- Pr2ThSi6Ir2Rh4 (I4/mmm), (001) surface: ML-r²SCAN WF 2.42 eV
- TlGaGeS<sub>3</sub> (P2<sub>1</sub>/m), Ge vacancy, Δμ at the growth limit of lowest defect ΔH<sub>f</sub>: ML-r2SCAN with HSE06 band edges (remark: further charges may be stable) defect formation energy with E<sub>F</sub> halfway between the VBM and CBM -0.26 eV
- PdYPt<sub>8</sub>B<sub>2</sub> (P6/mmm): ML-r²SCAN estimated bandgap 0.00 eV
- K4SnO4 (P-1), In on Sn's site: ML-HSE (remark: further charges may be stable) (0/1-) level relative to the valence band maximum 1.76 eV
- GaAsP (P content 43.75%)/In<sub>0.4375</sub>Al<sub>0.5</sub>Ga<sub>0.0625</sub>P heterojunction, strained to GaAs (001): ML-HSE06 + spin-orbit coupling (remark: this method failed a lab check) VBO (GaAs<sub>0.5625</sub>P<sub>0.4375</sub> − In<sub>0.4375</sub>Al<sub>0.5</sub>Ga<sub>0.0625</sub>P) 0.63 eV
- KScCdS<sub>3</sub> (Cmcm): ML-r2SCAN+rVV10 formation energy -1.57 eV atom⁻¹
- Ba0.5Pb0.5ZrO3/YLuO3 on Ba0.5Sr0.5HfO3(001): an ML model of a dielectric-dependent hybrid + spin-orbit coupling (remark: this method failed a lab check) VBO (Ba<sub>0.5</sub>Pb<sub>0.5</sub>ZrO<sub>3</sub> − YLuO<sub>3</sub>) 0.02 eV
- Ge<sub>3</sub>Sb<sub>2</sub>At<sub>6</sub>Ru (I23), temperature: 300: ML-r²SCAN isotopically pure average lattice thermal conductivity at 300 K (r2SCAN, BTE) 0.77 W/m·K
- In<sub>0.0625</sub>Al<sub>0.9375</sub>As<sub>0.3125</sub>Sb<sub>0.6875</sub>/Al<sub>0.75</sub>Ga<sub>0.25</sub>As<sub>0.4375</sub>Sb<sub>0.5625</sub> heterojunction, strained to InAs (110): ML-HSE06 + spin-orbit coupling (remark: this method failed a lab check) VBO (In<sub>0.0625</sub>Al<sub>0.9375</sub>As<sub>0.3125</sub>Sb<sub>0.6875</sub> − Al<sub>0.75</sub>Ga<sub>0.25</sub>As<sub>0.4375</sub>Sb<sub>0.5625</sub>) -0.05 eV
- Ba<sub>4</sub>HfTi<sub>3</sub>O<sub>12</sub> (I4mm), diffusion of interstitial Ba, ion charge: 2, path: the easiest: ML-HSE06 on a learned potential's paths activation barrier for hopping 0.08 eV
- ThPdAg (P-62m): ML-PBEsol + spin-orbit coupling room-temperature resistivity 42.8 μΩ-cm
- Ba<sub>2</sub>Sr<sub>2</sub>Ca<sub>3</sub> (R-3m): ML-r²SCAN estimated bandgap 0.00 eV
- Au(001) on MgCO3(10−14) (calcite structure): ML-r2SCAN+rVV10 with HSE06 band edges electron Schottky barrier 3.32 eV
- BeB<sub>2</sub>C<sub>2</sub> (Cmce), B interstitial: ML-DD-RSH-CAM (remark: further charges may be stable) (1+/0) level relative to the valence band maximum 1.14 eV
- YAl4La (F-43m), (111) surface: ML-r²SCAN WF 3.10 eV
- Sc<sub>3</sub>Ta<sub>3</sub>Cu<sub>8</sub>Sb<sub>2</sub> (Pm-3m), (111) slab: ML-r2SCAN+rVV10 surface formation energy 1.67 J/m^2
- PdF (Pm-3m), (211) slab: ML-r²SCAN surface formation energy 0.43 J/m^2
- LaCo2Si4 (Pnma): ML-r²SCAN formation energy -0.50 eV atom⁻¹
- SiO<sub>2</sub>-P<sub>2</sub>O<sub>5</sub>-Al<sub>2</sub>O<sub>3</sub> glass (molar ratio 88.9:6.1:5): ML-r2SCAN with HSE06's shift (remark: a learned potential made the glass; this method failed a lab check) estimated optical gap E<sub>opt</sub> from Tauc extrapolation 7.61 eV
- C<sub>11</sub>H<sub>16</sub>Cl<sub>2</sub>N<sub>2</sub>OPd (C2): ML-r2SCAN+rVV10 m<sub>h</sub> 13.5 m₀
- Li2AsGa2 (R-3m), (10-17) surface: ML-r²SCAN surface formation energy 0.49 J/m^2
- 1L Sb<sub>2</sub>Te<sub>3</sub> supported on Td-WTe<sub>2</sub>: ML-r2SCAN+rVV10 unrelaxed interfacial cleavage energy 0.26 J/m^2
- Rb<sub>2</sub>CuF<sub>6</sub> (I4/mmm): ML-r²SCAN CBM effective mass 8.1 m₀
- Si<sub>8</sub>C<sub>3</sub>Ga<sub>3</sub>N (R-3m): ML-r²SCAN formation energy -0.07 eV atom⁻¹